Surrogate-model predictions for materials that may not exist (not first-principles results).

We ran ML-r2SCAN+rVV10 on the Bi2Te2Se bilayer (remark: this method failed a lab check) and found that its work of separation W_sep is 0.294 J/m^2.
We ran ML-r2SCAN+rVV10 on the TaSe2Cl2 bilayer (remark: this method failed a lab check) and found that its work of separation W_sep is 0.234 J/m^2.
We ran ML-r2SCAN+rVV10 on bilayer FeBr2 (remark: this method failed a lab check) and found that its work of separation W_sep is 0.214 J/m^2.
When the Hf2GeTe2 bilayer is calculated with ML-r2SCAN+rVV10 (remark: this method failed a lab check), the work of separation W_sep is 0.367 J/m^2.